A fitted model's guesses for possibly hypothetical materials (not calculations).

[ML-r2SCAN with HSE06's shift] amorphous Si₀.₆₆Al₀.₁₇Ba₀.₁₇O₁.₇₅ (remark: a learned potential made the glass; this method failed a lab check): refractive index at 633 nm = 1.553
[ML-DFT (r2SCAN)] PrCuZn [Pnma]: total DOS at the Fermi energy = 0.61 per eV per atom
[ML-DFT (r2SCAN)] Y₄CrOS₆ [Pmn2₁]: slope of ln(magnetic moment) vs. ln(volume) = 0.16
[ML-DFT (r2SCAN)] Cs₃ScSb₂O₆ [P3̄m1]: estimated minimum direct band gap with spin-orbit coupling = 3.18 eV